Estimates, from a fitted model

For each compound: ML-estimated Debye temperature [kelvins]; ML-estimated modulus of elasticity [GPa]; ML-estimated bulk modulus [gigapascals]; ML-estimated hardness [gigapascals]
rhombohedral Sb3.4As0.6 (R-3m): 211 62 41.3 0.82
Zr2MnAu3: 237 140 144 3.93
Ce0.05Pr0.95AgGa3: 291 110 80 3.30
FeGdGe3: 304 130 95 3.72
LaRu4Sn12: 258 120 97 4.30
Zr2Ni0.65Fe0.35: 228 77 103 5.7
CaFMnSb: 274 67 50 2.72
Cl4Mn: 188 20 12.5 1.16